Estimated by a model fitted to DFT

surrogate r2SCAN+rVV10 predicts that cubic ScAl3(100) grown on hexagonal PtSb(10-10) has a work of separation (WoS) of 1.62 J m-2.

surrogate r2SCAN+rVV10 predicts that cubic Xe(110) grown on monoclinic HfO2(11-1) has a work of separation (WoS) of 0.22 J m-2.

surrogate r2SCAN+rVV10 predicts that Pm-3m SrTl(110) on Fm-3m SrF2(111) (remark: this method failed a lab check: work of separation) has a work of separation (WoS) of 0.51 J m-2.

surrogate r2SCAN+rVV10 predicts that TiAl3-type NbGa3(001) grown on hexagonal Ho(10-10) has a work of separation (WoS) of 3.13 J m-2.

surrogate r2SCAN+rVV10 predicts that CaF2-type NiSi2(111) grown on monoclinic Ta2O5(110) (remark: this method failed a lab check: work of separation) has a work of separation (WoS) of 1.15 J m-2.

surrogate r2SCAN+rVV10 gives orthorhombic Ag2SO4(011) grown on orthorhombic PbBi2S4(001) a work of separation (WoS) of 0.69 J m-2.

surrogate r2SCAN+rVV10 predicts that Pm-3m LaCd(111) on I4/mmm TiH2(101) has a work of separation (WoS) of 1.54 J m-2.

surrogate r2SCAN+rVV10 predicts that cubic Pd16S7(110) grown on monoclinic Ga4GeO8(20-1) (remark: this method failed a lab check: work of separation) has a work of separation (WoS) of 0.82 J m-2.

surrogate r2SCAN+rVV10 predicts that hexagonal WS2(0001) grown on rhombohedral InBO3(10-11) has a work of separation (WoS) of 0.3 J m-2.

surrogate r2SCAN+rVV10 predicts that R-3m PdCoO2(01-15) on I41/amd HfSiO4(110) (remark: this method failed a lab check: work of separation) has a work of separation (WoS) of 1.04 J m-2.

surrogate r2SCAN+rVV10 gives C2/m CuAl(001) on P-6m2 WC(10-10) a work of separation (WoS) of 3.63 J m-2.

surrogate r2SCAN+rVV10 gives P3121 Te(10-10) on R-3m RbHoO2(10-14) a work of separation (WoS) of 0.41 J m-2.

surrogate r2SCAN+rVV10 predicts that orthorhombic Y4C5(010) grown on cubic V3Si(110) has a work of separation (WoS) of 4.32 J m-2.

surrogate r2SCAN+rVV10 predicts that tetragonal InGaSb2(112) [zincblende (110)] grown on B1 LiF(100) has a work of separation (WoS) of 0.18 J m-2.

surrogate r2SCAN+rVV10 gives hexagonal Ta4AlC3(0001) grown on monoclinic TaAs2(20-1) a work of separation (WoS) of 3.61 J m-2.

surrogate r2SCAN+rVV10 gives tetragonal ZrSiS(001) grown on tetragonal HgI2(001) (remark: this method failed a lab check: work of separation) a work of separation (WoS) of 0.24 J m-2.

surrogate r2SCAN+rVV10 gives tetragonal CuGaS2(110) grown on orthorhombic Gd3NbO7(100) a work of separation (WoS) of 1.41 J m-2.

surrogate r2SCAN+rVV10 gives cubic NiAl(110) grown on hexagonal WC(11-20) a work of separation (WoS) of 3.64 J m-2.

surrogate r2SCAN+rVV10 predicts that P4/nmm LaCuOSe(102) on P4mm BaTiO3(100) has a work of separation (WoS) of 1.5 J m-2.

surrogate r2SCAN+rVV10 gives hexagonal Co(0001) grown on hexagonal NbB2(0001) a work of separation (WoS) of 5.31 J m-2.

surrogate r2SCAN+rVV10 predicts that monoclinic TaSb2(10-1) grown on body-centered cubic Li(110) has a work of separation (WoS) of 1.85 J m-2.

surrogate r2SCAN+rVV10 gives cubic PdCu3(111) grown on hexagonal LaZn5(0001) a work of separation (WoS) of 3.42 J m-2.

surrogate r2SCAN+rVV10 gives Fm-3m Co2FeSi(110) on P63/mmc PtSb(10-11) a work of separation (WoS) of 2.73 J m-2.

surrogate r2SCAN+rVV10 predicts that hexagonal Cd(10-10) grown on rhombohedral InBO3(10-11) (remark: this method failed a lab check: work of separation) has a work of separation (WoS) of 0.89 J m-2.